Task: estimate the ML-r2SCAN meta-GGA result for HfTa2W [Immm].
Answer: lowest free-carrier plasma energy 4.86 eV

Q: What does ML-r2SCAN meta-GGA give for GdZr12 [I4/mmm]?
A: The lowest free-carrier plasma energy is 2.76 eV.

Q: What does ML-r2SCAN meta-GGA give for tetragonal Rh2PdZn4 [I4/mmm]?
A: The lowest free-carrier plasma energy is 3.56 eV.

Task: estimate the ML-r2SCAN meta-GGA result for tetragonal TaMnNbPd4Rh [P4/mmm].
Answer: lowest free-carrier plasma energy 2.72 eV

Task: estimate the ML-r2SCAN meta-GGA result for Rh6CuIn3Ga2 [Cmmm].
Answer: lowest free-carrier plasma energy 3.82 eV

Task: estimate the ML-r2SCAN meta-GGA result for monoclinic Ba2PtSn2 [C2/m].
Answer: lowest free-carrier plasma energy 1.45 eV

Task: estimate the ML-r2SCAN meta-GGA result for tetragonal Mg3Pt3Al [I4mm].
Answer: lowest free-carrier plasma energy 4.73 eV

Task: estimate the ML-r2SCAN meta-GGA result for orthorhombic Ti8In4CoAu3 [Pmmn].
Answer: lowest free-carrier plasma energy 1.22 eV

Q: What does ML-r2SCAN meta-GGA give for orthorhombic Yb3BiC3 [Pmma]?
A: The lowest free-carrier plasma energy is 1.29 eV.

Task: estimate the ML-r2SCAN meta-GGA result for YbPt2P [Pnma].
Answer: lowest free-carrier plasma energy 1.75 eV

Q: What does ML-r2SCAN meta-GGA give for BaMg2Zn3 [P6/mmm]?
A: The lowest free-carrier plasma energy is 4.46 eV.

Q: What does ML-r2SCAN meta-GGA give for tetragonal Sc4Au4Ga [I4/mmm]?
A: The lowest free-carrier plasma energy is 2.76 eV.

Task: estimate the ML-r2SCAN meta-GGA result for rhombohedral LaMgPd4Al2 [R-3m].
Answer: lowest free-carrier plasma energy 3.87 eV

Task: estimate the ML-r2SCAN meta-GGA result for trigonal Sr4Ca2Y3Ti3Sn13 [P3m1].
Answer: lowest free-carrier plasma energy 0.77 eV

Task: estimate the ML-r2SCAN meta-GGA result for hexagonal PuScB4 [P6/mmm].
Answer: lowest free-carrier plasma energy 1.97 eV

Task: estimate the ML-r2SCAN meta-GGA result for orthorhombic NbZn9Ag2Pd3 [Ima2].
Answer: lowest free-carrier plasma energy 2.85 eV

Q: What does ML-r2SCAN meta-GGA give for triclinic Au4HAs [P-1]?
A: The lowest free-carrier plasma energy is 3.72 eV.

Q: What does ML-r2SCAN meta-GGA give for orthorhombic ordered Sr0.5Ba0.5Pd [Amm2]?
A: The lowest free-carrier plasma energy is 1.17 eV.

Task: estimate the ML-r2SCAN meta-GGA result for orthorhombic Y3PdAg2 [Cmmm].
Answer: lowest free-carrier plasma energy 4.38 eV

Task: estimate the ML-r2SCAN meta-GGA result for Ir2Fe8Si [P6/mmm].
Answer: lowest free-carrier plasma energy 3.24 eV

Q: What does ML-r2SCAN meta-GGA give for Zr3Al3Cu10Sn6N18 [P3m1]?
A: The lowest free-carrier plasma energy is 0.47 eV.

Task: estimate the ML-r2SCAN meta-GGA result for monoclinic LaMg3Ni [P2_1/m].
Answer: lowest free-carrier plasma energy 2.62 eV

Q: What does ML-r2SCAN meta-GGA give for hexagonal Pr2Mo3Cu9Al7 [P-6]?
A: The lowest free-carrier plasma energy is 1.71 eV.

Task: estimate the ML-r2SCAN meta-GGA result for orthorhombic ZrNiAl2 [Cmcm].
Answer: lowest free-carrier plasma energy 2.93 eV